According to ML-DFT (r2SCAN), the (100) surface of CaBaRh4 in Immm has a surface energy γ of 1.23 J/m². At the ML-DFT (r2SCAN) level, a (010) slab of monoclinic Mo2Te3 in Cc, No. 9 shows a workfunction of 4.76 eV. According to ML-DFT (r2SCAN), a (121) slab of triclinic AlNOF6 in P-1, No. 2 has an IP of 9.62 eV. At the ML-r2SCAN+rVV10 level, the (100) surface of TiSi2 in Cmmm shows a surface energy γ of 2.05 J/m². At the ML-r2SCAN+rVV10 level, amorphous Sn22Se78 (remark: a learned potential made the glass) shows a modulus of elasticity in tension of 16.7 GPa. At the ML-DFT (r2SCAN) level, orthorhombic Y2CaGe2 in Pcca, No. 54 shows a predicted E_gap of 0.00 eV. According to ML-DFT (r2SCAN), K6Na9Ga15Te10O20 in P2/c has a predicted E_gap of 2.03 eV. At the ML-DFT (r2SCAN) level, a (011) slab of orthorhombic Sr2Sc2Al in Immm, No. 71 shows a workfunction of 2.63 eV. According to ML-r2SCAN on a learned potential's paths, migration of the zinc interstitial in rhombohedral ZnAlBrO4 in R-3, No. 148 (ion charge: 2, path: the easiest) has a migration barrier of 0.56 eV. According to ML-HSE06 + SOC, the GaPSb (Sb fraction 0.8125)/Zn0.6875Cd0.3125S0.125Se0.625Te0.25 heterojunction on a (110) In0.4375Al0.5625As substrate (remark: this method failed a lab check) has a conduction band discontinuity ΔE_c (positive if higher in Zn0.6875Cd0.3125S0.125Se0.625Te0.25) of -0.31 eV. According to ML-DFT (r2SCAN), monoclinic WRe3ON7H4 in P2_1, No. 4 (remark: without LO-TO splitting) has an ω_max(Γ) of 3094 cm^-1. At the ML-r2SCAN with hybrid band edges level, amorphous Y2Si2O7 on monolayer MoS2 (remark: a learned potential made the glass; this method failed a lab check) shows a CBO (Y2Si2O7 minus MoS2) of 2.99 eV. At the ML-hybrid DFT (HSE06) level, magnesium substituting for indium in tetragonal AgIn5Se8 in P-42m, No. 111 (remark: further charges may be stable) shows a (0/-1) defect level above the top of the valence band of 0.16 eV. At the ML-r2SCAN with HSE06 band edges level, interstitial O in SiTeO5 in P21/c (remark: further charges may be stable) shows a (+1/0) defect level above the top of the valence band of 1.84 eV. According to ML-r2SCAN+rVV10, a (100) slab of cubic BeSc in Pm-3m, No. 221 has a workfunction of 3.45 eV. According to ML-DFT (r2SCAN), crystalline Pd3Ru on amorphous HfO2 with 4.5 O/nm² between them (remark: a learned potential made the glass; this method failed a lab check) has an effective work function (EWF) of 5.67 eV.